ML-r²SCAN+rVV10 with HSE06 band edges gives 1L-InSe supported on Bi(0001) (remark: this method failed a lab check) a barrier height ΦBn of 0.26 eV.

ML-r²SCAN+rVV10 with HSE06 band edges predicts that 1L-GaS supported on RhTe₂ (remark: this method failed a lab check) has a barrier height ΦBn of 1.34 eV.